ML estimates (not first-principles results):

Within ML-r2SCAN with HSE06 band edges, a Ta₅Si₃/SiGe(110) stack (remark: this method failed a lab check) is found to have an electron barrier height of 0.64 eV.

Within ML-r2SCAN with HSE06 band edges, a Pt₃Si/Ge(111) stack (remark: this method failed a lab check) is found to have an electron barrier height of 0.73 eV.

Within ML-r2SCAN with HSE06 band edges, a Mo₂B/AlAs(001) stack (remark: this method failed a lab check) is found to have an electron barrier height of 0.88 eV.

a Sc₃CoC₄/6H-SiC(0001) stack was studied in ML-r2SCAN with HSE06 band edges (remark: this method failed a lab check), where its electron barrier height equals 1.03 eV.

Within ML-r2SCAN with HSE06 band edges, a Cr₃Ga/AlGaAs₂(110) stack (remark: this method failed a lab check) is found to have an electron barrier height of 0.77 eV.

a WB/6H-SiC(0001) stack was studied in ML-r2SCAN with HSE06 band edges (remark: this method failed a lab check), where its electron barrier height equals 1.09 eV.

Within ML-r2SCAN with HSE06 band edges, a CuTe/InGaP₂(001) stack (remark: this method failed a lab check) is found to have an electron barrier height of 0.94 eV.

Within ML-r2SCAN with HSE06 band edges, a WIr/GaAs(110) stack (remark: this method failed a lab check) is found to have an electron barrier height of 0.51 eV.

a Ni₄B₃/InGaP₂(001) stack was studied in ML-r2SCAN with HSE06 band edges (remark: this method failed a lab check), where its electron barrier height equals 0.83 eV.

a TiCr₂/CdS(0001) stack was studied in ML-r2SCAN with HSE06 band edges (remark: this method failed a lab check), where its electron barrier height equals -0.20 eV.

Within ML-r2SCAN with HSE06 band edges, a Sc₂Pt/H-terminated diamond(001) stack (remark: this method failed a lab check) is found to have an electron barrier height of 4.26 eV.

Sc3FeC4 on AlSb(001) was studied in ML-r2SCAN with HSE06 band edges (remark: this method failed a lab check), where its electron barrier height equals 0.76 eV.